Estimated by a model fitted to DFT

ML-r²SCAN+rVV10 predicts that PtS (001) on top of PtO2 (010) has a work of separation of 1.28 J/m². ML-r²SCAN+rVV10 gives Fd-3m LaRh2(110) on Pm-3m PdCu3(110) a work of separation of 3.79 J/m². ML-r²SCAN+rVV10 predicts that P63/mmc Ti(0001) on Pm-3m NdCd(100) has a work of separation of 2.84 J/m². ML-r²SCAN+rVV10 predicts that Pm-3n Nb3Sn(110) on Pnma GdGaO3(001) (remark: this method failed a lab check: work of separation) has a work of separation of 2.87 J/m². ML-r²SCAN+rVV10 predicts that AlTi4N3 (0001) on top of Zr2Ni (110) has a work of separation of 3.94 J/m². ML-r²SCAN+rVV10 gives PtIn2 (110) on top of RbLaS2 (10-14) (remark: this method failed a lab check: work of separation) a work of separation of 0.7 J/m². ML-r²SCAN+rVV10 gives AlGaN2 (110) [wurtzite (10-10)] on top of ZnSiO3 (100) a work of separation of 2.34 J/m². ML-r²SCAN+rVV10 gives Bi3Se4 (0001) on top of RbNdS2 (0001) (remark: this method failed a lab check: work of separation) a work of separation of 0.25 J/m². ML-r²SCAN+rVV10 gives YH2 (110) on top of polar orthorhombic ZrO2 (210) (remark: this method failed a lab check: work of separation) a work of separation of 1.77 J/m². ML-r²SCAN+rVV10 gives Pm-3n Nb3Pt(110) on I-42d AgInTe2(110) (remark: this method failed a lab check: work of separation) a work of separation of 2.42 J/m². ML-r²SCAN+rVV10 gives MgB9N (0001) on top of La4Ti3O12 (0001) a work of separation of 1.2 J/m². ML-r²SCAN+rVV10 predicts that NbPd3 (101) on top of AuSn4 (010) has a work of separation of 2.83 J/m². ML-r²SCAN+rVV10 gives Mo2B (001) on top of BaTe3 (001) (remark: this method failed a lab check: work of separation) a work of separation of 2.92 J/m². ML-r²SCAN+rVV10 predicts that LiPd (10-11) on top of Co2FeAl (110) has a work of separation of 2.83 J/m². ML-r²SCAN+rVV10 predicts that Pnma Nb2C(201) on P63/mmc Tl(0001) has a work of separation of 2.09 J/m². ML-r²SCAN+rVV10 gives Ti5Si4 (101) on top of Pd2Ge (10-10) a work of separation of 3.47 J/m². ML-r²SCAN+rVV10 predicts that TiGe2 (001) on top of Ni3Ge (110) has a work of separation of 4.3 J/m². ML-r²SCAN+rVV10 gives Pm-3m ZrRh3(111) on R-3 La4Ti3O12(01-12) (remark: this method failed a lab check: work of separation) a work of separation of 1.96 J/m². ML-r²SCAN+rVV10 predicts that Ti3Ge (110) on top of Mn5Ge3 (10-10) has a work of separation of 2.9 J/m². ML-r²SCAN+rVV10 predicts that Pm-3m TiRe(110) on Fm-3m Rh(100) has a work of separation of 5.94 J/m². ML-r²SCAN+rVV10 gives CrB (010) on top of CsCl (100) (remark: this method failed a lab check: work of separation) a work of separation of 0.68 J/m².